Estimates from a network trained on simulations for possibly hypothetical materials (not simulated directly):

KInO$_{2}$ in P-1, triclinic / ML-r2SCAN+rVV10 / vibrational free energy (50 K): 50 meV/atom
K$_{6}$InH$_{6}$PtF$_{9}$ in P1, triclinic / ML-DFT (r2SCAN) / vibrational free energy (50 K): 88 meV/atom
LiCuAl$_{2}$S$_{4}$ in P3$_{1}$21, trigonal / ML-DFT (r2SCAN) / vibrational free energy (50 K): 50 meV/atom
FrMgBr$_{3}$ in P6$_{3}$/mmc, hexagonal / ML-r2SCAN+rVV10 / vibrational free energy (50 K): 18 meV/atom
Cs$_{2}$LiVO$_{4}$ in C2/m, monoclinic / ML-DFT (r2SCAN) / vibrational free energy (50 K): 58 meV/atom
LuRh in Pm-3m, cubic / ML-DFT (r2SCAN) / vibrational free energy (50 K): 21 meV/atom
Cs4TbAl3ZnHg3Te12 in P21/c / ML-r2SCAN+rVV10 / vibrational free energy (50 K): 17 meV/atom
ZrNiGe in Pnma, orthorhombic / ML-DFT (r2SCAN) / vibrational free energy (50 K): 34 meV/atom
InAg$_{3}$ in Pm-3m, cubic / ML-DFT (r2SCAN) / vibrational free energy (50 K): 16 meV/atom
MnTiF$_{6}$ in P-1, triclinic / ML-r2SCAN+U / vibrational free energy (50 K): 52 meV/atom
YTlBr$_{3}$F$_{3}$ in P4mm, tetragonal / ML-r2SCAN+rVV10 / vibrational free energy (50 K): 30 meV/atom
BaBiO$_{2}$Br in Cmcm, orthorhombic / ML-DFT (r2SCAN) / vibrational free energy (50 K): 37 meV/atom
BaLi$_{2}$CrO$_{6}$ in I-4m2, tetragonal / ML-DFT (r2SCAN) / vibrational free energy (50 K): 70 meV/atom
Ba2Cu2CrO2Te2 in I4/mmm / ML-DFT (r2SCAN) / vibrational free energy (50 K): 28 meV/atom
h-FeScO$_{3}$ / ML-r2SCAN+U / vibrational free energy (50 K): 68 meV/atom
rubidium tetrachloroplatinate in P4/mmm, no. 123 / ML-r2SCAN+rVV10 / vibrational free energy (50 K): 25 meV/atom
Rb2ZnSiNSe3 in P21 / ML-DFT (r2SCAN) / vibrational free energy (50 K): 37 meV/atom
Na4OI2 in I4/mmm / ML-r2SCAN+rVV10 / vibrational free energy (50 K): 28 meV/atom
Cs$_{2}$PbSr$_{2}$Te$_{6}$ in C2/m, monoclinic / ML-r2SCAN+rVV10 / vibrational free energy (50 K): 12 meV/atom
ordered Mg$_{0.75}$Zn$_{0.25}$H in Cmcm, orthorhombic / ML-DFT (r2SCAN) / vibrational free energy (50 K): 113 meV/atom
Cr2(PO4)I in P21/c / ML-r2SCAN+U / vibrational free energy (50 K): 74 meV/atom
NaCeO$_{2}$ in P2$_{1}$/c, monoclinic / ML-r2SCAN+U / vibrational free energy (50 K): 45 meV/atom
Sb4Te2Se9S3 in Pm / ML-r2SCAN+rVV10 / vibrational free energy (50 K): 23 meV/atom
Sr$_{3}$Ga$_{2}$P$_{4}$ in C2/c, monoclinic / ML-DFT (r2SCAN) / vibrational free energy (50 K): 33 meV/atom
TeAs2S6 in R3 / ML-r2SCAN+rVV10 / vibrational free energy (50 K): 35 meV/atom
Li$_{2}$HgSiTeSe$_{3}$ in Cm, monoclinic / ML-r2SCAN+rVV10 / vibrational free energy (50 K): 34 meV/atom
Ta$_{3}$BiP$_{6}$O$_{24}$ in R3, rhombohedral / ML-DFT (r2SCAN) / vibrational free energy (50 K): 92 meV/atom
ordered CuTe$_{0.5}$Se$_{0.5}$ in Pm-3n, cubic / ML-DFT (r2SCAN) / vibrational free energy (50 K): 22 meV/atom
LiYbO$_{2}$ in P2$_{1}$/c, monoclinic / ML-r2SCAN+U / vibrational free energy (50 K): 60 meV/atom
Ac$_{6}$Ge$_{2}$Au$_{2}$Se$_{7}$O$_{7}$ in P6$_{3}$/mmc, hexagonal / ML-r2SCAN+rVV10 / vibrational free energy (50 K): 36 meV/atom
SrCaCeHfO$_{6}$ in Pbam, orthorhombic / ML-r2SCAN+U / vibrational free energy (50 K): 53 meV/atom
LiYW2O8 in C2/c / ML-DFT (r2SCAN) / vibrational free energy (50 K): 71 meV/atom